| crystal | symmetry | system | theory | remark | result |
|---|---|---|---|---|---|
| CoPt4 | I4/mmm | Co and Pt on each other's sites, charge: 0 | ML-r²SCAN | - | ΔE for site exchange of a nearby atom pair 0.33 eV |
| Ra3Ge4P6 | P21/m | (010) surface | ML-r²SCAN | - | ionization potential (IP) 3.43 eV |
| film of β′-TaRu(101) on trigonal SrZn₂P₂(0001) | - | - | ML-r²SCAN+rVV10 with HSE06 band edges | this method failed a lab check | Schottky barrier to the conduction band 0.50 eV |
| BaCrVOS₂ | No. 74 | - | ML-r²SCAN | - | α_V/3 at 300 K 11.6 10⁻⁶/K |
| Bi₂MoO₅Cl₂ | No. 12 | - | ML-HSE06 | - | predicted E_g 3.24 eV |
| Al₄As₃P | No. 215 | (210) surface plane | ML-r²SCAN | - | γ_surf 1.22 J/m^2 |
| Al3Tc on amorphous ZrO2 | - | - | ML-r²SCAN | a learned potential made the glass | work of separation with slabs frozen at the interface geometry 2.04 J/m^2 |
| C₁₀H₈BrN | No. 14 | - | ML-r²SCAN | - | ε_s 3.98 |
| Ti₆Mn₂FeP₆W₃O₃₆ | No. 1 | - | ML-r²SCAN+U | without LO-TO splitting | maximum zone-center phonon frequency (no LO-TO splitting) 1139 cm-1 |
| AgPdO3 | Cmmm | - | ML-r²SCAN | - | ΔE_f -0.36 eV atom⁻¹ |
| Mg₇B₄C₄ | No. 71 | - | ML-r²SCAN | without LO-TO splitting | maximum zone-center phonon frequency (no LO-TO splitting) 1327 cm-1 |
| Nb | Im-3m | dilute Ga solute | ML-r²SCAN | - | solution energy referenced to the solute's elemental chemical potential -0.79 eV |
| Bi₃LaS₆ | No. 160 | at T = 300 K | ML-r²SCAN+rVV10 | - | lattice contribution to thermal conductivity in the isotopically pure limit 1.77 W/m-K |
| RbZnSb | No. 194 | - | ML-DD-RSH-CAM with spin-orbit coupling | - | predicted E_g 1.19 eV |
| film of Ag(111) on NaTaO₃(010) | - | - | ML-r²SCAN+rVV10 with HSE06 band edges | - | Schottky barrier to the conduction band 0.78 eV |
| GdY₂VW₂O₁₁ | No. 2 | - | ML-r²SCAN+U | - | average electron effective mass 4.7 m0 |
| YS contact on BP(110) | - | - | ML-r²SCAN with HSE06 band edges | this method failed a lab check | Schottky barrier to the conduction band 1.58 eV |
| HfZr₂Zn₃ | No. 123 | - | ML-PBEsol | - | room-temperature resistivity 38.3 μΩ·cm |
| Rh6Ga2Zr | P-1 | - | ML-r²SCAN | - | Drude plasma energy ħΩ_p 2.77 eV |
| amorphous Ga12Sb14Te62Se12 | - | - | ML-r²SCAN+D3 | a learned potential made the glass | predicted band gap (tail states excluded) 0.99 eV |
| TiYZnN | Cmcm | - | ML-r²SCAN | - | shear elastic modulus 77 GPa |
| GeGa2Al9 | C2/m | - | ML-PBEsol + spin-orbit coupling | - | room-temperature resistivity 5.0 μΩ·cm |
| In0.1875Ga0.8125Sb/Hg0.6875Zn0.3125Te on CdS0.5Te0.5(001) | - | - | ML-HSE06 + spin-orbit coupling | this method failed a lab check | VBO (In₀.₁₈₇₅Ga₀.₈₁₂₅Sb − Hg₀.₆₈₇₅Zn₀.₃₁₂₅Te) 0.21 eV |
| SrMn2·2H2O | C2/c | - | ML-r²SCAN+rVV10 | without LO-TO splitting | maximum zone-center phonon frequency (no LO-TO splitting) 2253 cm-1 |
| Co₂Pd₂GeP | No. 99 | - | ML-r²SCAN | - | ΔE_f -0.39 eV atom⁻¹ |
| Ga₂Se₃ | No. 184 | Gaᵢ migration, ion charge: 3, path: the easiest | ML-r²SCAN+rVV10 on a learned potential's paths | - | diffusion barrier 0.72 eV |
| Sr3CaSn4Ge4O20 | Cmc21 | - | ML-DD-RSH-CAM with spin-orbit coupling | - | predicted E_g 5.88 eV |
| melt-quenched amorphous Co₂₅B₂₈C₁₀N₃₇ (2.742 g/cc) | - | - | ML-r²SCAN+rVV10 | a learned potential made the glass | modulus of elasticity 302 GPa |
| melt-quenched amorphous Si₀.₄₉Al₀.₂₄Nb₀.₁₆Zr₀.₁₁O₀.₇₈₄N₀.₇₈₄ | - | - | ML-r²SCAN+rVV10 | a learned potential made the glass | modulus of elasticity 156 GPa |
| Ba3Cu2Cd2As4 | P-3m1 | neutral As vacancy, As-rich | ML-r²SCAN | - | E_f 3.15 eV |
| Ir₁₁As | No. 164 | (202̄1) surface plane | ML-r²SCAN | - | γ_surf 2.18 J/m^2 |
| film of L12 NbRh₃(110) on rhombohedral InSe(0001) | - | - | ML-r²SCAN+rVV10 with HSE06 band edges | this method failed a lab check | Schottky barrier to the conduction band 0.50 eV |